Formula, Space group, Method, Combined IR intensity of all vibrational modes [km/mol]
BaLa2Te4, "P42/n, No. 86", ML-r2SCAN+rVV10 and r2SCAN, 1580
Mg2Sc5B5O14F6, "P-1, No. 2", ML-r2SCAN, 25705
Ca2LaBiO6, R3, ML-r2SCAN, 7993
SrV2SiO8, "P-3, No. 147", ML-r2SCAN+U, 12330